A fitted model's guesses for possibly hypothetical materials.

Crystal  Symmetry  Case  Theory  Result
LiGa2VN4  Pmn21  300 K  ML-r²SCAN  phonon thermal conductivity of the isotopically pure crystal 46 W/mK
Ca3Ti2TaO9  P-3m1  -  ML-HSE06  predicted VBM–CBM gap 0.00 eV